{"compound": "orthorhombic manganese(II) sulfate", "space_group": "Cmcm", "method": "ML-r²SCAN+U", "largest phonon frequency in the Brillouin zone [cm^-1]": 1256}